Q: What does ML-r2SCAN+rVV10 give for a hexagonal Si3N4(11-20)/orthorhombic Sr2Sn(100) stack (remark: this method failed a lab check)?
A: The work of separation is 2.4 J/m².

Task: estimate the ML-r2SCAN+rVV10 result for amorphous AgGeSbSe (atomic ratio Ag:Ge:Sb:Se = 6:11:19:64) (remark: a learned potential made the glass).
Answer: formation energy -0.1 eV/atom

Q: What does ML-r2SCAN+rVV10 give for Ca2Tl4Te3SeO12 (space group I-42d)?
A: The mean electron effective mass is 1.1 m_e.

Task: estimate the ML-r²SCAN result for Ra5Sb3H (space group Pbca).
Answer: shear modulus 15 GPa

Task: estimate the ML-r²SCAN result for a crystalline Pd3Zn gate on amorphous HfO2 (remark: a learned potential made the glass).
Answer: unrelaxed work of separation 1.1 J/m²

Task: estimate the ML-r2SCAN+rVV10 with HSE06 band edges result for Bi(0001)/single-layer α-In2Se3 (tetrahedral In down) (remark: this method failed a lab check).
Answer: electron barrier 0.3 eV

Q: What does ML-r²SCAN give for LaPd3 on an InAlAs2(110) substrate?
A: The interface energy is 0.1 J/m².

Task: estimate the ML-HSE result for Ac3GaNi2O9 (space group P-3m1, #164).
Answer: predicted band gap 0.0 eV

Q: What does ML-r²SCAN give for Ge7Ni4SiTh4 (space group Cmcm, #63)?
A: The bulk modulus is 128 GPa.

Q: What does ML-r²SCAN give for Cd7P16Tl(110) (space group P1, #1)?
A: The surface energy is 0.5 J/m2.

Task: estimate the ML-r²SCAN result for amorphous Hf85Al10Ti5 oxide (remark: a learned potential made the glass).
Answer: static dielectric constant 19

Task: estimate the ML-HSE result for OsP4Si2(10-1) (space group P21, #4) (from the bulk band edges).
Answer: ionization energy 5.8 eV

Q: What does ML-r2SCAN with HSE06's shift give for amorphous ZnTeSe (atomic ratio Zn:Te:Se = 45:20:35) (remark: a learned potential made the glass; this method failed a lab check)?
A: The predicted Tauc gap is 1.6 eV.

Q: What does ML-r²SCAN give for AgAu2Ba6 (space group Pnnm, #58)?
A: The predicted band gap is 0.0 eV.

Q: What does ML-r2SCAN+rVV10 give for Pnma SrCaGe(001) on Fm-3m KCl(100), fit 2 (remark: this method failed a lab check)?
A: The work of separation is 0.4 J/m².

Task: estimate the ML-r2SCAN+U and HSE06 result for NiO6Si2Sr (space group C2/c, #15).
Answer: electronic permittivity 3.0